These calculated values have been blurred a little, so none is exact.

Result for a P6₃/mcm Zr₅Si₃(101̄0) contact on Pnma praseodymium scandate (100) (remark: this method failed a lab check: a barrier's change between two metals on one substrate; 4f levels left out), approximate r²SCAN+rVV10 with HSE06 band edges level, hole Schottky barrier: 4.7 eV.
In approximate r²SCAN+rVV10 with HSE06 band edges, the hole Schottky barrier associated with Fddd TiSi2(111) on P42/mnm ZnSb2O6(100) (remark: this method failed a lab check: a barrier's change between two metals on one substrate) is about 3.36 eV.
For yttrium monosulfide on an aluminum nitride (0001) substrate (remark: this method failed its lab check), the approximate r²SCAN with HSE06 band edges hole Schottky barrier is 4.33 eV.
Method: approximate r²SCAN with HSE06 band edges; property: hole Schottky barrier; structure: Hf₃Si₂ on a silicon(100) substrate, with interfacial Zr (remark: this method failed its lab check); value: 0.84 eV.
